Estimates from a network trained on simulations for materials that may not exist (not calculations).

crystal	symmetry	theory	shear modulus [GPa]
Mo2Co3Ir3	#187	ML-r2SCAN meta-GGA	146
Ca3PtSn5	#189	ML-r2SCAN meta-GGA	14.7
NiSc3O6	P-1	ML-r2SCAN+U	81
SrAu6In4	#174	ML-r2SCAN meta-GGA	16.4
ScNbP2	#166	ML-r2SCAN+rVV10	83
BeSnAsP	Cc	ML-r2SCAN meta-GGA	51
Eu16Cu7SnIr8O48	#2	ML-r2SCAN+U	59
La2Ni4AuSn3	#115	ML-r2SCAN meta-GGA	24.0